Estimates from a network trained on simulations for known or invented materials.

When the (131) surface of Y4BiSe3 (space group Cmmm) is calculated with ML-r2SCAN, the adsorption energy of O by r2SCAN is -1.44 eV.
We ran ML-RPBE on the (001) surface plane of FeNi3Ir2 (space group No. 2) and found that its adsorption energy of H by RPBE is -0.46 eV.
We ran ML-RPBE on the (113) surface plane of NbNi9Sb2 (space group No. 123) and found that its adsorption energy of H by RPBE is -0.71 eV.
We ran ML-RPBE on the (100) surface plane of ZrTaSi (space group No. 62) and found that its adsorption energy of CO by RPBE is -2.46 eV.
We ran ML-RPBE on the (011) surface plane of Nd3IrO7 (space group No. 63) and found that its adsorption energy of Cl by RPBE is -0.68 eV.
When the (110) surface of GeBi (space group F-43m) is calculated with ML-RPBE, the adsorption energy of O by RPBE is 0.52 eV.
We ran ML-RPBE on the (103) surface plane of LaAuGa2Ni (space group No. 107) and found that its adsorption energy of O by RPBE is -1.12 eV.
We ran ML-r2SCAN on the (103) surface plane of KGeLaO4 (space group No. 82) and found that its adsorption energy of CO by r2SCAN is -0.76 eV.
When the (001) surface of CoPt3Al4 (space group P4/mmm) is calculated with ML-r2SCAN, the adsorption energy of H by r2SCAN is -0.43 eV.
We ran ML-RPBE on the (100) surface plane of TiCrMnAl (space group No. 216) and found that its adsorption energy of S by RPBE is -2.97 eV.
We ran ML-RPBE on the (131) surface plane of BaRh3P2 (space group No. 12) and found that its adsorption energy of H by RPBE is -0.45 eV.
When the (001) surface plane of GeSb3Te6 (space group No. 11) is calculated with ML-RPBE, the adsorption energy of H by RPBE is 0.43 eV.
When the (11-20) surface plane of Cu3Cd2Zn (space group No. 166) is calculated with ML-RPBE, the adsorption energy of C by RPBE is 3.62 eV.
We ran ML-r2SCAN on the (103) surface plane of YTi10Mg26O5 (space group No. 139) and found that its adsorption energy of N by r2SCAN is -2.58 eV.
We ran an ML model of the study of adsorption in HSE06 (starting from r2SCAN's structures) on the (001) surface plane of LaBi6YS12 (space group No. 11) and found that its adsorption energy of H2O by HSE06 is -0.56 eV.
When the (11-20) surface of Sc2Te3Ge (space group P3m1) is calculated with an ML model of the study of adsorption in HSE06 (starting from r2SCAN's structures), the adsorption energy of H by HSE06 is -0.03 eV.
We ran ML-r2SCAN on the (310) surface of Ni3Al4 (space group C2/m) and found that its adsorption energy of C by r2SCAN is 2.64 eV.
When the (01-18) surface plane of Sc4SbS3 (space group No. 166) is calculated with ML-RPBE, the adsorption energy of N by RPBE is 0.19 eV.
We ran ML-RPBE on the (201) surface plane of SmPt3Ge (space group No. 129) and found that its adsorption energy of CO by RPBE is -1.14 eV.
When the (31-1) surface plane of Ba6PtP2 (space group No. 12) is calculated with ML-RPBE, the adsorption energy of S by RPBE is -2.42 eV.
When the (001) surface plane of KGa5Te8 (space group No. 3) is calculated with ML-RPBE, the adsorption energy of OH by RPBE is 0.75 eV.
We ran ML-BEEF-vdW, on RPBE's structures on the (10-116) surface plane of Ag4ScSn3Te8 (space group No. 166) and found that its adsorption energy of CO by BEEF-vdW is -0.42 eV.
We ran an ML model of the study of adsorption in HSE06+D4 (starting from r2SCAN's structures) on the (001) surface of SrAu2Sn2 (space group P4/nmm) and found that its adsorption energy of F by HSE06+D4 is -1.44 eV.
We ran an ML model of the study of adsorption in HSE06 (starting from r2SCAN's structures) on the (111) surface of TcCuAl2 (space group Fm-3m) and found that its adsorption energy of H by HSE06 is -0.60 eV.